Compound  Symmetry  Theory  Plasma frequency [eV]
orthorhombic NiVZr  Imma  ML-DFT (r2SCAN)  3.07